Predictions of a model fitted to DFT (not first-principles results):

## V4Y4Sc3 (space group Immm)
ML-r2SCAN results
R(650 nm): 51.4 %

## KMnHTa3O10 (space group C2/c)
ML-r²SCAN+U results
energy of the next same-spin conduction band above the lowest conduction band: 0.12 eV

## RuCs2O2Se4 (space group C2/m)
ML-r²SCAN shifted to the HSE06 gap results
energy at which direct absorption first reaches 1 per micrometre: 1.81 eV

## Ba2Mn15Al2Co2O28 (space group Pc)
ML-r²SCAN+U results
elastic constant C44: 57.9 GPa

## CoTiMgH6 (space group P2)
ML-r2SCAN results
MFA critical temperature T_c: 363 K

## Ba2CuAg (space group R3m)
ML-r²SCAN+rVV10 results
wavelength of the dip in R(λ): 425 nm

## K2RbBiI3Cl3 (space group P-1)
ML-r²SCAN+rVV10 shifted to the HSE06 gap results
long-wavelength refractive index: 1.95

## Se9H7NO4Ni (space group C2/c)
ML-r²SCAN+rVV10 results
F_vib(100 K): 122.9 meV/atom

## ordered Sn0.75Ge0.25S (space group C2)
ML-r²SCAN+rVV10 results
mean acoustic wave velocity: 2.01 km/s

## PdRhIn2Ba6 (space group Fm-3m)
ML-r2SCAN results
volume-specific absorption cross-section σ_abs/V of a small sphere in H₂O (400–700 nm): 27.7 μm²/μm³

## FeLa2SbO6 (space group P2_1/c)
ML-r²SCAN+U results
MFA critical temperature T_c: 87 K

## CdCa2O4 (space group I4_1/a)
ML-r²SCAN+SOC results
spin-splitting parameter α of the valence band: 0.0000 eV Å

## SrCaP2Au6 (space group P4/nmm)
ML-r2SCAN results
remark: probably metallic, and in good metals electrons carry most of the heat
lower limit of lattice thermal conductivity: 0.473 W m-1 K-1

## Sn(100) on top of PtCoO2(11−20) (delafossite type)
ML-r²SCAN+rVV10 results
remark: this method failed a lab check
W_ad (capped at 2γ_metal): 1.20 J m-2

## NpCr2Na3Se6 (space group C2/m), T/K = 300
ML-r2SCAN results
median relaxation time τ of the heat carriers: 8.2 ps

## Th2KSb3 (space group P-3m1), T/K = 300
ML-r2SCAN results
mode-heat-capacity-weighted average anharmonic linewidth as a percentage of frequency: 0.84

## NiScSb (space group P6_3/mmc)
ML-r2SCAN results
unscreened free-electron (Drude) plasma energy: 3.41 eV

## HfZnAl (space group Imma)
ML-r2SCAN results
v_F,rms: 3.80 ×10⁵ m/s

## Al4PdCu (space group Pmma)
ML-r2SCAN results
electrical resistivity times electron mean free path (ρ·λ) for transport along the best axis: 12.7 ×10⁻¹⁶ Ω m²

## VAu2Pt4 (space group C2/m)
ML-r2SCAN results
bulk resistivity times mean free path along the axis where the product is largest: 21.9 ×10⁻¹⁶ Ω m²

## HfNbFe4 (space group P63mc)
ML-r2SCAN results
R(550 nm): 59.3 %

## Ni5P2 (space group Cccm)
ML-r2SCAN results
unscreened free-electron (Drude) plasma energy: 3.14 eV

## Sb2Te2Se (space group R3m)
ML-r²SCAN+rVV10 results
high-frequency edge of the phonon DOS: 189 cm^-1

## (11-20)-oriented NbAgCl6 surface (space group R-3)
ML-r2SCAN results
predicted electronic band gap of the surface: 1.51 eV